Estimates, from a fitted model

Columns: ML-estimated lattice constant a [Å]; ML-estimated total thermal conductivity [W/m·K]
Cu0.75Zn0.25Cr2S4 (Fd-3m), 10.54, 2.64
CuCrSr3N3 (P6_3/m), 6.41, 2.68
Ce2Si2Al4W (I4/mmm), 4.855, 5.6
Ti0.6Sn0.4PbO3 (P4mm), 4.086, 2.23
La3Ge5 (P6/mmm), 5.965, 7.7
CuNa2Cl4H4O2 (P4_2/mnm), 7.33, 1.33
Mn0.1Al0.9Ni3 (Pm-3m), 3.587, 24.4